Output of a DFT surrogate for materials that may not exist (not simulated directly).

Task: estimate the ML-r²SCAN+U result for VSnCaF6 (P-31c).
Answer: bulk modulus of elasticity 61 GPa

Task: estimate the ML-r²SCAN result for Au3K2RbSb2 (R-3m).
Answer: r2SCAN Eg w/o SOC 1.2 eV

Task: estimate the ML-r²SCAN result for CaB2S4 (P21/c).
Answer: average energy of the polar longitudinal-optic modes 31 meV

Q: What does ML-r²SCAN give for ordered Ba0.5Ca0.5RhBe (P-3m1)?
A: The Pugh's ratio B/G is 2.5.

Task: estimate the ML-r²SCAN and r²SCAN+rVV10 result for Ag2SrSiO3Te (P1).
Answer: highest polar longitudinal optical phonon frequency 968 cm⁻¹

Q: What does ML-r²SCAN give for InMn3Sr2 (Cm)?
A: The Poisson ratio is 0.23.

Task: estimate the ML-r²SCAN+U result for V2BaLiSi4O12 (P21/m).
Answer: average volume per atom 12 A^3/atom

Q: What does ML-r²SCAN give for Sc2NbZn6 (P6/mmm)?
A: The bulk modulus of elasticity is 103 GPa.

Q: What does ML-r²SCAN give for In4Y6Te12Se3 (R-3m) (300 K)?
A: The cutoff frequency for 90% of the phonon heat transport is 66 cm⁻¹.

Q: What does ML-r²SCAN give for YScZr (Cmcm)?
A: The worst-axis resistivity scaling figure of merit ρ0 × λ is 27 ×10⁻¹⁶ Ω m².

Q: What does ML-r²SCAN+SOC give for LiAlBr2Cl2 (P1)?
A: The energy separation of the spin-split valence bands is 2.9 meV.

Q: What does ML-r²SCAN+U give for ordered HfZn0.875Cd0.125SnO4 (Imma)?
A: The vibrational free energy F_vib at T = 100 K is 53 meV per atom.

Task: estimate the ML-r²SCAN+SOC result for BaBi2O7B2 (P63/m).
Answer: SOC-induced conduction-band spin splitting 0 meV

Task: estimate the ML-r²SCAN+rVV10 with HSE06 band edges result for the Ti_{Sr} defect in AlGaSr2Se5 (Cmc21) (at the chemical potential limit most favorable to the defect) (remark: further charges may be stable).
Answer: ΔEf(q = 0) with the Fermi energy at the VBM 1.4 eV

Q: What does ML-r²SCAN give for Ni5In2Zr5Ge3 (P-3)?
A: The vibrational free energy F_vib at T = 100 K is 28 meV per atom.

Task: estimate the ML-r²SCAN+SOC result for PbV2O6 (P21/c).
Answer: band gap Eg including spin-orbit coupling (r2SCAN) 2.0 eV